Calculated results with some random noise added

{"compound": "monoclinic HfO2", "space_group": "P21/c", "system": "complex of Ca at a Hf site and Si replacing a Hf atom", "method": "approximate HSE06", "remark": "the host may rearrange around Ca_Hf–Si_Hf(0); the host may rearrange around Ca_Hf(0)", "binding energy (positive if they attract) (between neutral defects) [eV]": 1.48}
{"compound": "cubic diamond (C)", "system": "B_C substitutional defect and a single B atom replacing C on neighbouring sites", "method": "approximate HSE06", "binding energy (positive if they attract) (B_C(-1) + B_C(-1) + h⁺ → B_C–B_C(-1)) [eV]": 0.26}
{"compound": "α-Al2O3", "system": "complex of F occupying one O site and the Ca-on-Al substitution at nearest-neighbour separation", "method": "approximate HSE06", "complex binding energy, Ca_Al(-1) + F_O(-1) → Ca_Al–F_O(-2) [eV]": 0.49}
{"compound": "ZrSiO4", "space_group": "I41/amd", "system": "La substituting for Zr as a nearest neighbour of La occupying one Zr site", "method": "approximate HSE06", "binding energy of the +2 complex [eV]": 0.46}
{"compound": "zinc-blende GaSb", "system": "nearest-neighbor pair of Te in place of one Sb atom and a Be atom occupying a Ga site", "method": "approximate HSE06", "binding energy (positive if they attract) (Be_Ga(-1) + Te_Sb(+1) → Be_Ga–Te_Sb(0)) [eV]": -0.04}
{"compound": "α-quartz SiO2", "system": "substitutional C on the O site next to an extra Na atom between lattice sites", "method": "approximate HSE06", "binding energy (positive if they attract) (C_O(-1) + Na_i(+1) → C_O–Na_i(0)) [eV]": 1.84}
{"compound": "zircon-type HfSiO4", "system": "nearest-neighbor pair of a H atom at an interstitial site and an Y_Hf substitution", "method": "approximate HSE06", "complex binding energy for total charge 0 [eV]": 0.42}
{"compound": "quartz-type GeO2", "system": "F occupying one O site and substitutional P on the Ge site on neighbouring sites", "method": "approximate HSE06", "remark": "F_O–P_Ge(0) has rearranged away from the named sites", "reaction energy gain for F_O(-1) + P_Ge(+1) → F_O–P_Ge(0) [eV]": 0.65}
{"compound": "crystalline InGaZnO4, with Ga and Zn ordered in rows", "system": "complex of the O_i defect and substitutional Al on the Ga site at nearest-neighbour separation", "method": "approximate HSE06", "complex binding energy, Al_Ga(0) + O_i(-2) → Al_Ga–O_i(-2) [eV]": -0.14}
{"compound": "wurtzite GaN", "system": "Al on Ga's site next to B on Ga's site", "method": "approximate HSE06", "neutral-state association energy [eV]": -0.2}
{"compound": "4H-SiC", "space_group": "P63mc", "system": "substitutional As on the Si sublattice next to interstitial O", "method": "approximate HSE06", "charge-neutral pair binding energy [eV]": 0.13}
{"compound": "bixbyite Y2O3", "system": "Ge occupying one Y site with the Y monovacancy as its nearest neighbour", "method": "approximate HSE06", "remark": "Ge_Y–v_Y(+2) can rearrange into a lower defect; the host may rearrange around Ge_Y–v_Y(+2); a lower state of Ge_Y–v_Y(+2) may be missing; the host may rearrange around v_Y(+1)", "charge-conserving binding energy for Ge_Y(+1) + v_Y(+1) → Ge_Y–v_Y(+2) [eV]": 0.85}
{"compound": "Cu2O", "space_group": "Pn-3m", "system": "Na on Cu's site next to a vacancy of Cu", "method": "approximate HSE06", "binding energy (positive if they attract) (Fermi level at the conduction band's bottom) [eV]": 0.75}
{"compound": "BN", "space_group": "F-43m", "system": "nearest-neighbour pair of the Mg_B substitutional defect and an empty B lattice site", "method": "approximate HSE06", "remark": "Mg_B–v_B can rearrange into a lower defect", "energy released by the reaction Mg_B(-1) + v_B(-1) → Mg_B–v_B(-2) [eV]": -0.55}
{"compound": "diamond cubic Si", "space_group": "Fd-3m", "system": "Bi on Si's site next to Sn on Si's site", "method": "approximate HSE06", "binding energy of the +1 complex [eV]": -0.01}
{"compound": "diamond-cubic Ge", "space_group": "Fd-3m", "system": "nearest-neighbor pair of substitutional Ga on the Ge sublattice and B on the Ge site", "method": "approximate HSE06", "binding energy (positive if they attract) (B_Ge(-1) + Ga_Ge(-1) → B_Ge–Ga_Ge(-2)) [eV]": -0.33}